# Values estimated by a neural network for known or invented materials (not simulated directly)

Calculations on Se<sub>0.46</sub>As<sub>0.35</sub>Sb<sub>0.19</sub> glass with ML-r2SCAN+rVV10 (remark: a learned potential made the glass) yield an E of 18 GPa. With ML-r2SCAN+rVV10, we obtain for an AgYTe<sub>2</sub> (101) (P-42<sub>1</sub>m)/LiCl (100) (Fm-3m) junction (remark: this method failed a lab check) an interfacial work of separation of 0.2 J/m^2. Calculations on Nb<sub>i</sub> migration in AlNb<sub>3</sub>O<sub>6</sub> [P1] (ion charge: 3, path: the easiest) with ML-HSE06 on a learned potential's paths yield a migration barrier of 1.3 eV. With ML-HSE06 hybrid DFT, we obtain for Y<sub>6</sub>InSi<sub>2</sub>Se<sub>3</sub> [C2/m] an E<sub>f</sub> of -1.4 eV per atom.